Estimates for ideal, clean interfaces

Task: estimate the surrogate r2SCAN+rVV10 result for P4/mmm NbIr(101) on P63/mmc Ru(10-10).
Answer: work of separation 5.3 J/m²

Q: What does surrogate r2SCAN+rVV10 give for Fm-3m Al(110) on I4/mmm Pr2O2Te(101) (remark: this method failed a lab check: work of separation)?
A: The work of separation is 0.8 J/m².

Task: estimate the surrogate r2SCAN+rVV10 result for a film of Ta2B(001) (I4/mcm) on In4Se3(010) (Pnnm) (remark: this method failed a lab check: work of separation).
Answer: work of separation 1.9 J/m²

Q: What does surrogate r2SCAN+rVV10 give for a film of BaAg2(011) (Imma) on Y2Si2O7(110) (C2/m) (remark: this method failed a lab check: work of separation)?
A: The work of separation is 1.1 J/m².

Q: What does surrogate r2SCAN+rVV10 give for a film of CoAl(100) (Pm-3m) on InP(100) (F-43m) (remark: this method failed a lab check: work of separation)?
A: The work of separation is 4.2 J/m².

Task: estimate the surrogate r2SCAN+rVV10 result for a film of Sb(01-15) (R-3m) on CaMoO4(112) (I41/a) (remark: this method failed a lab check: work of separation).
Answer: work of separation 0.3 J/m²

Task: estimate the surrogate r2SCAN+rVV10 result for P63/mmc Lu(10-10) on P-6m2 NbN(10-10).
Answer: work of separation 3.8 J/m²

Q: What does surrogate r2SCAN+rVV10 give for a film of Ti5Te4(100) (I4/m) on Ta(100) (Im-3m)?
A: The work of separation is 1.9 J/m².

Q: What does surrogate r2SCAN+rVV10 give for a film of CaHI(001) (P4/nmm) on Ca4As2O(101) (I4/mmm)?
A: The work of separation is 0.3 J/m².

Task: estimate the surrogate r2SCAN+rVV10 result for a film of Co2FeAl(111) (Fm-3m) on Ti4O5(100) (I4/m).
Answer: work of separation 4.2 J/m²

Task: estimate the surrogate r2SCAN+rVV10 result for MoN(10−10) covered by Pt(111) (remark: this method has passed no lab check, and failed one on pairs that react).
Answer: work of separation 2.7 J/m²

Q: What does surrogate r2SCAN+rVV10 give for a film of Sc2S3(001) (Fddd) on CdZnTe2(112) (P-4m2) [zincblende (110)]?
A: The work of separation is 0.4 J/m².